Machine-learning estimates, not calculations

- AgMg(110) bonded to Ti-terminated CaTiO<sub>3</sub>(010): surrogate r²SCAN+rVV10 (remark: this method failed a lab check: a work of adhesion's change between two substrates) ideal work of separation 1.24 J/m²
- RuAl(100)/AlGaAs<sub>2</sub>(100) [zincblende (110)] interface: surrogate r²SCAN+rVV10 (remark: this method failed a lab check: work of separation) ideal work of separation 4.08 J/m²
- CuPd(110) on LiGaO2(010) (β-NaFeO2 structure): surrogate r²SCAN+rVV10 (remark: this method failed a lab check: a work of adhesion's change between two substrates) ideal work of separation 1.44 J/m²
- Fm-3m Au(111) on P6/mmm YB2(11-20): surrogate r²SCAN+rVV10 ideal work of separation 2.86 J/m²
- CaAl<sub>4</sub>O<sub>7</sub>(100)/Rb<sub>2</sub>PtC<sub>2</sub>(11-20) interface: surrogate r²SCAN+rVV10 ideal work of separation 1.17 J/m²
- Pna21 BiInO3(010) on P63/mmc MoSe2(0001): surrogate r²SCAN+rVV10 ideal work of separation 0.39 J/m²
- LaCuOS(001)/Cu<sub>2</sub>ZnGeSe<sub>4</sub>(101) interface: surrogate r²SCAN+rVV10 ideal work of separation 1.1 J/m²
- P-6m2 WC(10-11) on Pm-3m HoRh(110): surrogate r²SCAN+rVV10 ideal work of separation 3.56 J/m²
- Ti<sub>5</sub>Al<sub>2</sub>C<sub>3</sub>(0001)/KAuO<sub>2</sub>(001) interface: surrogate r²SCAN+rVV10 (remark: this method failed a lab check: work of separation) ideal work of separation 0.32 J/m²
- P4/nmm ZrSiSe(001) on Fm-3m SrF2(111): surrogate r²SCAN+rVV10 (remark: this method failed a lab check: work of separation) ideal work of separation 0.32 J/m²
- Pm-3m HfIr3(111) on Fd-3m HfW2(111): surrogate r²SCAN+rVV10 ideal work of separation 6.02 J/m²
- Ho(10-10)/HfGe<sub>2</sub>(001) interface: surrogate r²SCAN+rVV10 ideal work of separation 2.94 J/m²
- TiC(100)/LaGaO<sub>3</sub>(100) interface: surrogate r²SCAN+rVV10 (remark: this method failed a lab check: work of separation) ideal work of separation 1.43 J/m²
- LaGa<sub>2</sub>(0001)/MgBr<sub>2</sub>(0001) interface: surrogate r²SCAN+rVV10 (remark: this method failed a lab check: work of separation) ideal work of separation 0.56 J/m²
- P63/mmc Tm(0001) on Pm-3m YAg(111): surrogate r²SCAN+rVV10 ideal work of separation 2.46 J/m²
- Fm-3m Rh(110) on P4mm PbTiO3(100): surrogate r²SCAN+rVV10 (remark: this method failed a lab check: work of separation) ideal work of separation 2.07 J/m²
- P-3m1 BaMg2As2(10-11) on P212121 BeO2H2(001): surrogate r²SCAN+rVV10 ideal work of separation 0.64 J/m²
- CuAl<sub>2</sub>(211)/PdAs<sub>2</sub>(100) interface: surrogate r²SCAN+rVV10 ideal work of separation 1.86 J/m²
- CoAl(110) on C(0001) (graphite structure): surrogate r²SCAN+rVV10 (remark: this method failed its lab check) ideal work of separation 0.31 J/m²
- Ni(111) on WSi-ended W5Si3(110) (W5Si3 structure): surrogate r²SCAN+rVV10 (remark: this method has passed no lab check, and failed one on pairs that react) ideal work of separation 4.57 J/m²
- PdGa(100)/V<sub>3</sub>Ge(110) interface: surrogate r²SCAN+rVV10 ideal work of separation 3.66 J/m²
- IrO<sub>2</sub>(110)/TmTl(110) interface: surrogate r²SCAN+rVV10 ideal work of separation 4.02 J/m²
- Nb<sub>3</sub>Pt(100)/LiC(011) interface: surrogate r²SCAN+rVV10 (remark: this method failed a lab check: work of separation) ideal work of separation 1.73 J/m²
- Ti<sub>3</sub>AlN(100)/SnF<sub>4</sub>(001) interface: surrogate r²SCAN+rVV10 (remark: this method failed a lab check: work of separation) ideal work of separation 4.1 J/m²
- monoclinic Al<sub>2</sub>O<sub>3</sub>(100)/PbI<sub>2</sub>(0001) interface: surrogate r²SCAN+rVV10 ideal work of separation 0.22 J/m²
- Ti<sub>3</sub>O(10-10)/ThCu<sub>2</sub>P<sub>2</sub>(0001) interface: surrogate r²SCAN+rVV10 (remark: this method failed a lab check: work of separation) ideal work of separation 2.7 J/m²
- P63/mmc C(0001) on P63mc ZnO(0001)B: surrogate r²SCAN+rVV10 (remark: this method failed a lab check: work of separation) ideal work of separation 0.5 J/m²
- C2/c Ta2O5(100) on P-31m SrSb2O6(10-11): surrogate r²SCAN+rVV10 ideal work of separation 1.31 J/m²
- Mo<sub>3</sub>Ge(111)/Tl(10-11) interface: surrogate r²SCAN+rVV10 ideal work of separation 2.15 J/m²
- CoGa(110)/Sn(100) interface: surrogate r²SCAN+rVV10 ideal work of separation 1.8 J/m²
- MgTe(10-10)/GaO<sub>2</sub>H(100) interface: surrogate r²SCAN+rVV10 ideal work of separation 0.42 J/m²
- PrHg(110)/NbB(001) interface: surrogate r²SCAN+rVV10 ideal work of separation 2.62 J/m²